Estimated by a model fitted to DFT

[ML-predicted HSE06] bixbyite In₂O₃ (Ia3̄), Ge at the In position paired with Br at the O position: pairing energy (Br_O••• + Ge_In• ⇌ (Br_O–Ge_In)••••, positive = bound) = -0.73 eV
[ML-estimated HSE06] polar orthorhombic HfO₂ (Pca2₁), Hf vacancy paired with B at the Hf position: pairing energy (B_Hf′ + V_Hf′′′′ ⇌ (B_Hf–V_Hf)′′′′′, positive = bound) = 0.34 eV
[ML-predicted HSE06] α-Al₂O₃, Al vacancy paired with Fe at the Al position (remark: shallow levels aren't counted): ε(+/0) − E_v = 0.97 eV
[ML-HSE06] 4H-SiC (P6₃mc), Mg at the Si position paired with B at the Si position: pairing energy (B_Si′ + Mg_Si′ ⇌ (B_Si–Mg_Si)′′, positive = bound) = -0.02 eV
[surrogate HSE06] zinc-blende InP (F-43m), Ti on In's site next to interstitial C (remark: shallow levels aren't counted): E_c − ε(3+/2+) = 1.3 eV
[ML-HSE06] rhombohedral AlLaO₃ (R3̄c), Y at the La position paired with N at the O position: pairing energy (N_O× + Y_La× ⇌ (N_O–Y_La)×, positive = bound) = 0.06 eV
[ML-estimated HSE06] GaN, Ga self-interstitial paired with a C interstitial (remark: shallow levels aren't counted): ε(+/0) − E_v = 2.76 eV
[estimated HSE06] monoclinic Ga₂O₃, C interstitial paired with Si at the Ga position (remark: shallow levels aren't counted): ε(3+/2+) − E_v = 2.13 eV